Machine-learning estimates, not calculations

Within surrogate HSE06, B on Hf's site next to Re on Hf's site in monoclinic HfO2 in P21/c is found to have a defect-pair binding energy for B_Hf(-1) + Re_Hf(-2) → B_Hf–Re_Hf(-3) of 0.19 eV.